Estimates from a network trained on simulations for known or invented materials (not calculations).

According to ML-r2SCAN, BaAgPdF6 (barium silver palladium fluoride) in #12 has a m_h of 7.2 m_0.
According to ML-r2SCAN, Ba3NdRhO6 in R-3c has an average electron effective mass of 3.0 m_0.
At the ML-r2SCAN+rVV10 with HSE06 band edges level, an Al antisite on the As site in ordered Ga0.5Al0.5As in #160 (remark: further charges may be stable) shows a (0/+) level relative to the valence band maximum of 0.34 eV.
At the ML-r2SCAN on a learned potential's paths level, V_Se migration in Hf9Nb4Se (hafnium niobium selenide) in #194 (path: the easiest) shows a migration barrier E_m of 3.44 eV.
At the ML-r2SCAN level, SrYPdTe2S in #63 (remark: without LO-TO splitting) shows a maximum zone-center phonon frequency (no LO-TO splitting) of 286 cm⁻¹.
At the ML-HSE06 level, Se vacancy in As2Pd3Se8 in Pbam (remark: further charges may be stable) shows a (0/+) level relative to the valence band maximum of 0.33 eV.
At the ML-r2SCAN level, intermetallic TbNb3 in #71 shows a Drude plasma frequency of 4.79 eV.
At the ML-r2SCAN level, the platinum–lanthanum anti-site defect pair in intermetallic LaPt2 in #227 (charge: 0) shows a total energy change on exchanging the positions of two nearby atoms of 3.82 eV.